Learned estimates of DFT results for real and hypothetical materials (not calculations):

When C6H16N6O6 in P21/c is calculated with ML-hybrid DFT (HSE06), the birefringence δ is 0.199.